Learned estimates of DFT results for known or invented materials:

Task: estimate the ML-r2SCAN result for a dilute Bi solute in palladium (Pd).
Answer: ΔH_sol (elemental solute reference) -0.96 eV

Q: What does ML-r2SCAN give for a dilute Cu solute in bcc cobalt?
A: The ΔH_sol (elemental solute reference) is 0.49 eV.

Task: estimate the ML-r2SCAN result for a dilute Al solute in Mn (space group P63/mmc).
Answer: ΔH_sol (elemental solute reference) -0.70 eV